Estimates for ideal, clean interfaces

Task: estimate the ML-r2SCAN+rVV10 result for fcc Pb(110) with a tetragonal Nb$_{5}$Te$_{4}$(110) overlayer.
Answer: W$_{sep}$ 0.6 J m⁻²

Task: estimate the ML-r2SCAN+rVV10 result for M'-GdTaO$_{4}$(010) with a hexagonal TaB$_{2}$(10$\bar{1}$2) overlayer (remark: this method failed a lab check: work of separation).
Answer: W$_{sep}$ 1.4 J m⁻²

Task: estimate the ML-r2SCAN+rVV10 result for orthorhombic Ti$_{6}$Ge$_{5}$(010) with a tetragonal FePd(001) overlayer.
Answer: W$_{sep}$ 4.2 J m⁻²

Task: estimate the ML-r2SCAN+rVV10 result for Pnma PdSi(011) on Cmc21 Mg2PN3(100) (remark: this method failed a lab check: work of separation).
Answer: W$_{sep}$ 1.6 J m⁻²

Q: What does ML-r2SCAN+rVV10 give for P6/mmm TaB2(0001) on Pm-3m ThRh3(100)?
A: The W$_{sep}$ is 6 J m⁻².

Q: What does ML-r2SCAN+rVV10 give for tetragonal CuInS$_{2}$(103) with a Mn5Si3-type Y$_{5}$Si$_{3}$(10$\bar{1}$0) overlayer (remark: this method failed a lab check: work of separation)?
A: The W$_{sep}$ is 2.8 J m⁻².

Q: What does ML-r2SCAN+rVV10 give for cubic ScAs(100) with a CrB-type NiB(111) overlayer?
A: The W$_{sep}$ is 1.5 J m⁻².

Task: estimate the ML-r2SCAN+rVV10 result for Pa-3 PdAs2(100) on Fm-3m SrS(100) (remark: this method failed a lab check: work of separation).
Answer: W$_{sep}$ 0.6 J m⁻²